Properties predicted by machine learning for possibly hypothetical materials.

compound  symmetry  case  method  remark  result
cubic Bi3RhO6  No. 206  -  an ML model of an optimally tuned hybrid with spin-orbit coupling  -  estimated band gap 1.75 eV
Y5Ni2Au  I4/mcm  -  ML-r²SCAN  -  estimated band gap 0.00 eV
cubic Al2Si2Sb3As  No. 215  -  ML-r2SCAN+rVV10  -  mean linear thermal expansion at 300 K 4.3 ppm/K
CoSc2IrO8  Cmmm  -  ML-r2SCAN+U  without LO-TO splitting  highest zone-center phonon frequency 769 cm-1
cubic Na2S (111) deposited on zinc-blende BeTe (110)  -  -  ML-r2SCAN+rVV10  this method failed a lab check  work of separation 0.17 J/m²
monoclinic Ac2O2(SO4)  No. 15  neutral vacant O site, O-rich  ML-r²SCAN  -  formation energy 3.58 eV
trigonal BiSiTe3  No. 162  S atom occupying a Te lattice site  ML-r2SCAN+rVV10 with HSE06 band edges  further charges may be stable  transition level above valence band (0/-1) 1.31 eV
rhombohedral OsRh36Sn23  No. 146  (0001) slab  ML-r²SCAN  -  surface energy 1.27 J/m2
orthorhombic MgZn2S3  No. 44  Li atom occupying a Zn lattice site  ML-r2SCAN with HSE06 band edges  further charges may be stable  transition level above valence band (0/-1) 0.56 eV
tetragonal LiMg2InSe4  No. 121  Mg-on-In antisite  ML-r2SCAN with HSE06 band edges  further charges may be stable  transition level above valence band (0/-1) 0.82 eV
tetragonal CsKTe  No. 129  -  ML-r2SCAN+rVV10  -  mean lattice thermal conductivity with one isotope of each element at 300 K by the Boltzmann equation in r2SCAN 0.84 W/(m K)
hexagonal SrMg(CO3)F2  No. 176  -  ML-r²SCAN  without LO-TO splitting  highest zone-center phonon frequency 1460 cm-1